{"compound": "Fm-3m NbC(100) on F-43m ZnS(100), fit 2", "method": "ML-r2SCAN+rVV10", "remark": "this method failed a lab check", "W_sep [J/m2]": 1.02}
{"compound": "MnTiO3", "space_group": "R-3", "method": "ML-r²SCAN", "average linear thermal expansivity at room temperature [ppm/°C]": 8.5}
{"compound": "single-layer ZrNCl supported on CuZn(110)", "method": "ML-r2SCAN+rVV10 with HSE06 band edges", "remark": "this method failed a lab check", "Schottky barrier to the conduction band [eV]": 0.26}
{"compound": "NaBe3NbN4 (sodium beryllium niobium nitride)", "space_group": "No. 15", "method": "ML-r²SCAN", "static k value": 13.3}
{"compound": "Na4NpSc6Mn2Mo4O30", "space_group": "P-1", "method": "ML-HSE06", "predicted VBM–CBM gap [eV]": 2.33}
{"compound": "Rb2KNpO4", "space_group": "C2/m", "system": "(20-1) surface, from the bulk band edges", "method": "ML-HSE06", "E_vac − E_VBM [eV]": 2.70}
{"compound": "R-3m KBiS2(10-11) on F-43m GaN(110)", "method": "ML-r2SCAN+rVV10 with HSE06 band edges", "VBO (KBiS2 relative to GaN) [eV]": 0.27}
{"compound": "amorphous Si44P39Al17 oxide", "method": "ML-r2SCAN+rVV10", "remark": "a learned potential made the glass", "formation energy per atom (E_form) [eV per atom]": -2.75}
{"compound": "single-layer BiOI supported on Sn(100)", "method": "ML-r2SCAN+rVV10 with HSE06 band edges", "remark": "this method failed a lab check", "Schottky barrier to the conduction band [eV]": -0.34}
{"compound": "Mg3Mo15P2 (magnesium molybdenum phosphide)", "space_group": "No. 115", "method": "ML-r²SCAN", "predicted VBM–CBM gap [eV]": 0.00}
{"compound": "InxGa1−xSb (x = 0.25)/AlAs1−xSbx (x = 0.75) heterojunction on a (001) GaAs0.0625Sb0.9375 substrate", "method": "ML-HSE06+SOC", "remark": "this method failed a lab check", "VBO (In0.25Ga0.75Sb relative to AlAs0.25Sb0.75) [eV]": 0.67}
{"compound": "anti-Ruddlesden-Popper Ca4P2O(001) on tetragonal CuGaS2(110)", "method": "ML-r2SCAN+rVV10 with HSE06 band edges", "VBO (Ca4P2O relative to CuGaS2) [eV]": 0.18}
{"compound": "AlInSiO3", "space_group": "No. 162", "method": "ML-r²SCAN", "ρ(300 K) [μΩ-cm]": 18.6}
{"compound": "GaAs/InxGa1−xP (x = 0.625) heterojunction on a (001) ZnS0.3125Se0.6875 substrate", "method": "ML-HSE06+SOC", "remark": "this method failed a lab check", "VBO (GaAs relative to In0.625Ga0.375P) [eV]": 0.41}
{"compound": "Pn-3m Cu2O(110) on P-3m1 CaZn2As2(0001)", "method": "ML-r2SCAN+rVV10 with HSE06 band edges", "VBO (Cu2O relative to CaZn2As2) [eV]": -0.72}
{"compound": "single-layer ZrNCl supported on Rh(111)", "method": "ML-r2SCAN+rVV10 with HSE06 band edges", "remark": "this method failed a lab check", "Schottky barrier to the conduction band [eV]": 0.25}
{"compound": "AgBe2GaS4 (silver beryllium gallium sulfide)", "space_group": "No. 121", "system": "calculated at 300 K", "method": "ML-r²SCAN", "kL (no isotope scattering) [W/m-K]": 7.6}
{"compound": "Mn-Cu-Zn compound MnCuZn2", "space_group": "No. 139", "system": "(114) slab", "method": "ML-r²SCAN", "work function [eV]": 4.35}
{"compound": "Ag2Al2GeO6", "space_group": "C2/m", "method": "ML-r²SCAN", "mh* [m₀]": 1.57}
{"compound": "Mn2WN3", "space_group": "Cm", "system": "(021) surface, from the bulk band edges", "method": "ML-r²SCAN", "E_vac − E_VBM [eV]": 4.18}
{"compound": "Hf3Si2 in contact with H-terminated diamond(110)", "method": "ML-r2SCAN with HSE06 band edges", "remark": "this method failed a lab check", "Schottky barrier to the conduction band [eV]": 4.91}
{"compound": "amorphous (Ta2O5)0.736(Bi2O3)0.151(TiO2)0.113", "method": "ML-r2SCAN+rVV10", "remark": "a learned potential made the glass", "elastic modulus (E) [GPa]": 85}
{"compound": "CdSe/In0.125Ga0.875As0.125Sb0.875 heterojunction on a (001) InP substrate", "method": "ML-HSE06+SOC", "remark": "this method failed a lab check", "VBO (CdSe relative to In0.125Ga0.875As0.125Sb0.875) [eV]": -1.50}
{"compound": "Na4Cu6Mg2P4SeS12(100) slab", "space_group": "No. 121", "method": "ML-r²SCAN", "E_vac − E_VBM [eV]": 4.70}
{"compound": "PbSnO3/Sr0.5Pb0.5Sn0.5Ti0.5O3 heterojunction on a (001) Sr0.5Pb0.5HfO3 substrate", "method": "an ML model of a dielectric-dependent hybrid+SOC", "remark": "this method failed a lab check", "VBO (PbSnO3 relative to Sr0.5Pb0.5Sn0.5Ti0.5O3) [eV]": -0.09}
{"compound": "SiSeS", "space_group": "No. 65", "system": "substitutional As impurity at the Se site (AsSe)", "method": "ML-r2SCAN+rVV10 with HSE06 band edges", "remark": "further charges may be stable", "(0/-) acceptor level above the valence band [eV]": 1.75}
{"compound": "AlYPd2Sb2", "space_group": "I-42d", "method": "ML-r²SCAN", "remark": "without LO-TO splitting", "maximum zone-center phonon frequency (no LO-TO splitting) [cm-1]": 258}
{"compound": "InxAl1−xAs (x = 0.125)/ZnxCd1−xSe (x = 0.5) heterojunction on a (001) InP substrate", "method": "ML-HSE06+SOC", "remark": "this method failed a lab check", "CBO (Zn0.5Cd0.5Se relative to In0.125Al0.875As) [eV]": -0.60}
{"compound": "Rb2PbGe2S6", "space_group": "C2/c", "system": "Ge vacancy", "method": "ML-r2SCAN with HSE06 band edges", "remark": "further charges may be stable", "(0/-) acceptor level above the valence band [eV]": 1.86}
{"compound": "Sc31AsO64", "space_group": "No. 8", "method": "ML-r²SCAN", "predicted VBM–CBM gap [eV]": 3.74}
{"compound": "bcc W(100) on trigonal La2O3(0001)", "method": "ML-r2SCAN+rVV10 with HSE06 band edges", "remark": "this method failed a lab check", "Schottky barrier to the conduction band [eV]": 1.33}
{"compound": "ScTiFe2SbTe", "space_group": "P-4m2", "system": "interstitial H", "method": "an ML model of the study of a defect (r2SCAN, against HSE06's band edges)", "remark": "further charges may be stable", "mid-gap defect formation energy in the most favourable chemical-potential limit [eV]": 1.17}